# Predictions of a model fitted to DFT for real and hypothetical materials

ML-r2SCAN+rVV10 run on Ba3Sr2Hf3U2Se10 (P63/mmc) finished: incompressibility = 64 GPa
ML-DFT-HSE06 run on C₁₁H₉BrCl₂O₂ (P-1) finished: estimated band gap E_g = 4.08 eV